Estimated by a model fitted to DFT

monoclinic HfO<sub>2</sub> [P2<sub>1</sub>/c], beryllium–beryllium complex (Be<sub>Hf</sub>–Be<sub>Hf</sub>) by estimated HSE06 hybrid DFT (remark: shallow levels aren't counted) => (+1/0) level's depth below the conduction band minimum 5.23 eV
4H-SiC [P63mc], interstitial Cr next to interstitial N by surrogate HSE06 hybrid DFT (remark: shallow levels aren't counted) => (0/−1) level's depth below the conduction band minimum 0.11 eV
wurtzite AlN [P6<sub>3</sub>mc], manganese–yttrium complex (Mn<sub>Al</sub>–Y<sub>Al</sub>) by estimated HSE06 hybrid DFT (remark: shallow levels aren't counted) => (+2/+1) level's depth below the conduction band minimum 4.94 eV
Si2N2O [Cmc21], Cl on N's site next to interstitial Ni by estimated HSE06 hybrid DFT (remark: shallow levels aren't counted) => (0/−2) level's depth below the conduction band minimum 0.91 eV
tetragonal GeO<sub>2</sub>, titanium–carbon complex (Ti<sub>Ge</sub>–C<sub>i</sub>) by ML-estimated HSE06 hybrid DFT (remark: shallow levels aren't counted) => (+2/+1) level's depth below the conduction band minimum 1.63 eV
β-Ga<sub>2</sub>O<sub>3</sub>, carbon–oxygen complex (C<sub>O</sub>–O<sub>i</sub>) by ML-estimated HSE06 hybrid DFT (remark: shallow levels aren't counted) => (0/−2) level's depth below the conduction band minimum 0.39 eV
zinc-blende SiGe [F-43m], C on Si's site next to Mn on Ge's site, an ordered alloy by ML-predicted HSE06 hybrid DFT (remark: shallow levels aren't counted) => (+1/0) level's depth below the conduction band minimum 0.9 eV
h-BN [P6<sub>3</sub>/mmc], arsenic–chlorine complex (As<sub>N</sub>–Cl<sub>i</sub>) by estimated HSE06 hybrid DFT (remark: shallow levels aren't counted) => (0/−1) level's depth below the conduction band minimum 1.97 eV